Estimated by a model fitted to DFT

zircon (ZrSiO4), nearest-neighbor Mn_i–Ti_Si pair | surrogate DFT-HSE06 | E_b (positive means attraction) for Ti_Si^1- + Mn_i^1- ⇌ (Ti_Si–Mn_i)^2- 0.44 eV
monoclinic InGaZnO4 (P2/m), nearest-neighbor F_i–Ba_In pair, compositionally ordered alloy | ML-estimated DFT-HSE06 | E_b (positive means attraction) for Ba_In^1- + F_i^1- ⇌ (Ba_In–F_i)^2- 0.32 eV